Estimates for ideal, clean interfaces

Compound  Theory  Remark  Ideal work of separation (W_sep) [J m-2]
film of ZnSiN2(010) on Ca3VN3(100)  estimated r²SCAN+rVV10  -  1.75
R-3m NaTmS2(10-14) on I-42d ZnSnP2(110)  estimated r²SCAN+rVV10  -  0.69
R-3c Ni3C(11-23) on P63/mmc Tc(0001)  estimated r²SCAN+rVV10  -  4.82
film of Cu(111) on Ti3O(10-11)  estimated r²SCAN+rVV10  -  3.37
P63/mmc InGaO3(10-12) on R-3m YOF(0001)  estimated r²SCAN+rVV10  -  1.13
film of Pd(110) on tetragonal MoO2(101)  estimated r²SCAN+rVV10  -  2.46
Pm-3m YMg(100) on Fd-3m TiW(111) [bcc (111)]  estimated r²SCAN+rVV10  -  3.3
film of SiGe(110) on TlInS2(0001)  estimated r²SCAN+rVV10  -  0.69
film of La10Si8O3(10-10) on BaGeO3(001)  estimated r²SCAN+rVV10  this method failed a lab check: work of separation  1.34
P-3m1 ZrTe2(0001) on I4/mcm Zr2Ni(211)  estimated r²SCAN+rVV10  -  1.94
film of TaRu(110) on BaMg2Sb2(0001)  estimated r²SCAN+rVV10  this method failed a lab check: work of separation  2.05
film of Hf2Si(001) on V5Si3(100)  estimated r²SCAN+rVV10  -  4.64